Estimated by a model fitted to DFT

Calculations on diffusion of interstitial Ru in θ-alumina [C2/m, No. 12] (q = +4) with estimated DFT-r2SCAN yield a migration barrier of 1.99 eV. With ML-DFT-HSE06, we obtain for the (Au_C–Be_Si) defect complex in 4H-silicon carbide [P6_3mc, No. 186] a pairing energy (isolated defects minus complex) for Au_C^{+} + Be_Si^{0} ⇌ (Au_C-Be_Si)^{+} of 3.17 eV. With ML-predicted DFT-HSE06, we obtain for the (Be_Hf–Zr_Si) defect complex in zircon-type hafnium silicate (remark: shallow levels aren't counted) an acceptor ionization energy (0/-) of 1.43 eV. With ML-predicted DFT-HSE06, we obtain for the (K_Hf–Mn_Hf) defect complex in baddeleyite-type hafnium oxide a pairing energy (isolated defects minus complex) for EF at the CBM of -1.56 eV. Calculations on As on Zr's site next to interstitial H in monoclinic ZrO2 [P21/c] with ML-DFT-HSE06 yield a pairing energy (isolated defects minus complex) for As_Zr^{-} + H_i^{-} ⇌ (As_Zr-H_i)^{2-} of 0.65 eV. With estimated DFT-HSE06, we obtain for the (Cl_O–N_i) defect complex in β-gallium oxide [C2/m, No. 12] a pairing energy (isolated defects minus complex) for Cl_O^{+} + N_i^{2+} ⇌ (Cl_O-N_i)^{3+} of -1.49 eV. Calculations on the (O_C–Cu_i) defect complex in carbon [Fd-3m, No. 227] with ML-DFT-HSE06 yield a pairing energy (isolated defects minus complex) for neutral pair from neutral constituents of 3.38 eV. With estimated DFT-HSE06, we obtain for the (Be_Ge–Si_Ge) defect complex in rutile germanium dioxide (remark: shallow levels aren't counted) a (-/2-) level relative to the valence band maximum of 1.43 eV. With ML-estimated DFT-HSE06, we obtain for As on Ge's site next to Zn on Si's site in zinc-blende SiGe [F-43m] (an ordered alloy) a pairing energy (isolated defects minus complex) for EF at the CBM of 1.11 eV. With surrogate DFT-HSE06, we obtain for the (Ag_Si–Cl_i) defect complex in silicon a pairing energy (isolated defects minus complex) for Ag_Si^{-} + Cl_i^{0} ⇌ (Ag_Si-Cl_i)^{-} of 1.45 eV. Calculations on the (Mn_Si–S_O) defect complex in zirconium silicate [I4_1/amd, No. 141] with ML-predicted DFT-HSE06 yield a pairing energy (isolated defects minus complex) for Mn_Si^{2-} + S_O^{0} ⇌ (Mn_Si-S_O)^{2-} of 0.5 eV. With estimated DFT-HSE06, we obtain for Na on B's site next to interstitial Cu in h-BN [P63/mmc] (remark: shallow levels aren't counted) a (+/0) level relative to the valence band maximum of 1.58 eV. Calculations on Hf on Y's site next to Ni on Y's site in cubic Y2O3 [Ia-3] with ML-predicted DFT-HSE06 (remark: shallow levels aren't counted) yield an acceptor ionization energy (0/-) of 4.27 eV. Calculations on the (Cu_Al–Co_i) defect complex in rhombohedral perovskite lanthanum aluminate with estimated DFT-HSE06 (remark: shallow levels aren't counted) yield a (2+/+) level relative to the valence band maximum of 1.15 eV. Calculations on diffusion of interstitial Mn in cuprite cuprous oxide [Pn-3m, No. 224] (q = 0) with ML-estimated DFT-r2SCAN yield a migration barrier of 0.47 eV. With ML-predicted DFT-HSE06, we obtain for the (Ca_Si–Nb_Si) defect complex in low quartz (silica) (remark: shallow levels aren't counted) a (+/0) level relative to the valence band maximum of 1.91 eV. With estimated DFT-HSE06, we obtain for Ge on Mo's site next to Li on Mo's site in 2H-MoS2 [P63/mmc] a pairing energy (isolated defects minus complex) for Ge_Mo^{0} + Li_Mo^{-} ⇌ (Ge_Mo-Li_Mo)^{-} of 0.78 eV. Calculations on the (C_Te–Te_i) defect complex in zinc telluride with ML-DFT-HSE06 yield a pairing energy (isolated defects minus complex) for C_Te^{2-} + Te_i^{+} ⇌ (C_Te-Te_i)^{-} of 1.32 eV. With ML-estimated DFT-HSE06, we obtain for Be on Zn's site next to Sn on Zn's site in wurtzite ZnO [P63mc] (remark: shallow levels aren't counted) a (+/0) level relative to the valence band maximum of 2.51 eV. With estimated DFT-HSE06, we obtain for diffusion of interstitial Sr in gallium arsenide (q = +2) a migration barrier of 1.48 eV. With ML-DFT-HSE06, we obtain for the (Se_N–W_Ga) defect complex in gallium nitride a pairing energy (isolated defects minus complex) for Se_N^{+} + W_Ga^{0} + e⁻ ⇌ (Se_N-W_Ga)^{0} of 0.51 eV. With estimated DFT-HSE06, we obtain for the (In_Si–O_i) defect complex in beta-silicon nitride [P6_3/m, No. 176] a pairing energy (isolated defects minus complex) for In_Si^{0} + O_i^{+} ⇌ (In_Si-O_i)^{+} of 0.79 eV. With ML-estimated DFT-HSE06, we obtain for the (W_Hf–Zn_Zr) defect complex in ordered Hf0.5Zr0.5O2 [Pc, No. 7] (ordered alloy structure) a pairing energy (isolated defects minus complex) for neutral pair from neutral constituents of 5.32 eV. With surrogate DFT-HSE06, we obtain for the (Te_Ge–H_i) defect complex in germanium a pairing energy (isolated defects minus complex) for Te_Ge^{2+} + H_i^{-} ⇌ (Te_Ge-H_i)^{+} of 1.3 eV. Calculations on the (Sc_In–Se_O) defect complex in IGZO [P2/m, No. 10] (ordered alloy structure) with ML-predicted DFT-HSE06 (remark: shallow levels aren't counted) yield a (2+/+) level relative to the valence band maximum of 0.94 eV. Calculations on the (Re_Al–Li_i) defect complex in aluminum arsenide with estimated DFT-HSE06 yield a pairing energy (isolated defects minus complex) for neutral pair from neutral constituents of 0.83 eV. With ML-DFT-r2SCAN, we obtain for diffusion of interstitial Zr in hexagonal lanthanum oxide [P-3m1, No. 164] (q = +2) a migration barrier of 1.62 eV. Calculations on N on O's site next to Sr on In's site in bixbyite In2O3 [Ia-3] with estimated DFT-HSE06 (remark: shallow levels aren't counted) yield a (+/-) level relative to the valence band maximum of 2.22 eV. With ML-estimated DFT-HSE06, we obtain for Ge on Al's site next to P on Al's site in wurtzite AlN [P63mc] a pairing energy (isolated defects minus complex) for neutral pair from neutral constituents of 1.06 eV. Calculations on Ta on Sn's site next to interstitial Li in rutile SnO2 [P42/mnm] with ML-DFT-HSE06 yield a pairing energy (isolated defects minus complex) for EF at midgap of -0.31 eV. Calculations on the (Sn_Ca–Y_Ca) defect complex in calcium fluoride [Fm-3m, No. 225] with ML-predicted DFT-HSE06 yield a pairing energy (isolated defects minus complex) for Sn_Ca^{2-} + Y_Ca^{+} ⇌ (Sn_Ca-Y_Ca)^{-} of 1.23 eV. Calculations on the (Be_Sn–Y_Sn) defect complex in alpha-tin monoxide with estimated DFT-HSE06 (remark: shallow levels aren't counted) yield a (+/0) level relative to the valence band maximum of 0.29 eV.